Machine-learning estimates, not calculations

| Compound | Space group | System | Method | E_bind (positive if bound) for Sc_Hf⁻ + Si_Hf²⁻ ⇌ (Sc_Hf-Si_Hf)³⁻ [eV] |
|---|---|---|---|---|
| HfO2 | Pca21 | Sc on Hf's site next to Si on Hf's site | estimated HSE06 | -0.11 |